These notes report only estimates from a machine-learned model of what the named methods would give, not calculations or measurements. Some random noise has been added.

The ML-HSE06 number for the vacancy-dopant cluster binding energy (amount by which the neutral cluster lies below all its isolated neutral parts) of the Te2V cluster in germanium is about 4.9 eV.
For reference, the ML-HSE06 pair dissociation energy (energy needed to split the neutral pair into isolated neutral defects) for vanadium at a site normally held by Si next to a single Nb atom replacing Si in SiGe is 0.3 eV.
For SiGe, ordered as zinc blende (the real alloy is random) with a single O atom replacing Ge sitting right next to an interstitial vanadium atom, the association energy (energy released on pairing, with all species neutral) at the ML-HSE06 level of theory is 2.6 eV.
With ML-HSE06, the pair dissociation energy (energy needed to split the neutral pair into isolated neutral defects) for one Se atom in place of a host P atom and Bi at a site normally held by In in adjacent positions in the InP (F-43m) lattice is 0.31 eV.
We report the ML-HSE06 binding energy (cost of moving the two defects far apart, all species neutral) for a defect pair in silicon with the N-on-Si substitution next to the Co interstitial as about 1.4 eV.
In the ML-r2SCAN description of a substitutional Be atom at the junction of Y2In and Si(111) (remark: an idealized interface), the segregation energy (negative when the best interface site is more stable than a site inside the semiconductor) is about -2.0 eV.
The ML-HSE06 data give the binding energy (separated minus paired, all defects neutral) for a single Cr atom replacing In and a single Cd atom replacing In side by side in InGaAs2 (P-4m2) as 0.3 eV.
[ML-HSE06] The pair binding energy (neutral charge states, negative if unbound) for Bi on the O sublattice and an interstitial Ti atom on neighbouring sites in In2O3 is 1.3 eV.
The ML-HSE06 number for the interstitial binding energy (relative to the existing neutral cluster and a distant neutral interstitial, positive if bound) of the complex formed when the C interstitial joins the dopant-decorated vacancy N3V in silicon is 1.1 eV.
As for TiAl(101)/ZrO2(210) (polar orthorhombic hafnia structure) with O at a coverage of 0.31 ML between film and substrate (remark: not checked against measurements), the relaxed work of separation (cost per unit area of detaching the film, with the impurity on the more favourable face) with ML-r2SCAN comes out at about 1.3 J/m².
At the ML-HSE06 level, the binding energy (energy released when two neutral defects form a neutral pair) for the W_i defect and a single B interstitial in adjacent positions in the bixbyite Sc2O3 lattice is 1.1 eV.
In the ML-r2SCAN description of the TiSi2/Ge(111) interface with vanadium at an interstitial site (remark: an idealized interface), the segregation energy per dopant atom is -4.06 eV.
